Estimates for ideal, clean interfaces

- NbC (110)/Ir (111) interface: ML-estimated r²SCAN+rVV10 (remark: this method has passed no lab check, and failed one on pairs that react) W_sep 4.89 J m-2
- NbSe₂ (0001) on a CoSn (0001) substrate: ML-estimated r²SCAN+rVV10 W_sep 1.58 J m-2
- Rh (100) on a MgAl₂O₄ (100) substrate: ML-estimated r²SCAN+rVV10 (remark: this method failed a lab check: work of separation) W_sep 1.64 J m-2
- NiO (100) on a PbBrF (001) substrate: ML-estimated r²SCAN+rVV10 W_sep 0.48 J m-2
- WB (001) on a VP (10-10) substrate: ML-estimated r²SCAN+rVV10 W_sep 3.87 J m-2
- R-3m TlErS2(0001) on P-3m1 CaZn2P2(0001): ML-estimated r²SCAN+rVV10 W_sep 0.33 J m-2
- Ti₃AlN (100) on a Cu₂O (110) substrate: ML-estimated r²SCAN+rVV10 (remark: this method failed a lab check: work of separation) W_sep 3.09 J m-2
- Pt (110) on a K (111) substrate: ML-estimated r²SCAN+rVV10 W_sep 2.05 J m-2
- Cmmm Nb5B6(010) on Pa-3 RuTe2(110): ML-estimated r²SCAN+rVV10 (remark: this method failed a lab check: work of separation) W_sep 3.43 J m-2
- P63mc CdS(11-20) on Ibam Ba2ZnBi2(010): ML-estimated r²SCAN+rVV10 W_sep 0.91 J m-2
- P63/mmc Os(0001) on F-43m BP(110): ML-estimated r²SCAN+rVV10 (remark: this method failed a lab check: work of separation) W_sep 3.18 J m-2
- PtTe₂ (0001) on a MgB₂ (10-10) substrate: ML-estimated r²SCAN+rVV10 W_sep 1.36 J m-2
- YAg (100) on a Si₂CN₄ (100) substrate: ML-estimated r²SCAN+rVV10 (remark: this method failed a lab check: work of separation) W_sep 2.32 J m-2
- MoN (11-20) on a hexagonal MoS₂ (0001) substrate: ML-estimated r²SCAN+rVV10 (remark: this method failed a lab check: work of separation) W_sep 1.4 J m-2
- Y₂C (0001) on an Au (111) substrate: ML-estimated r²SCAN+rVV10 W_sep 3.6 J m-2
- CaSnF₆ (01-12) on a K₂S (111) substrate: ML-estimated r²SCAN+rVV10 W_sep 0.32 J m-2